Estimates, from a fitted model

ML-estimated thermal conductivity [W/m·K]:
GeMnS2, 1.90
TlInTe2Se6 [No. 2], 0.50
KErSi, 2.08
Li2Cr2O7, 2.54
GeCl2, 1.57
NH4H2VS4, 1.62
NaK0.04Li0.96Y2F8, 3.67
EuZnNi2SiP4, 5.7
V2Zn5O10, 2.69
Sc2Se2O7, 3.05
ZrN4O12, 1.96
Y0.8Yb0.2ScSb, 6.8
K2NaCd3GaP4, 1.55
Be0.3Zn0.7SO4, 2.38
K4Sb9Be9, 4.26
Sc3SbO3, 2.82
Cs3Bi2Br6Cl3, 0.220
BiSCl0.05I0.95, 0.70
Co(PO2)2 [No. 135], 3.68
Sr3TmMn3NbO13, 1.57
In7O10, 15.3
Mn6Rh16P7, 6.7
Sr4ErB3O10 [No. 8], 1.59
HfRhSb, 9.6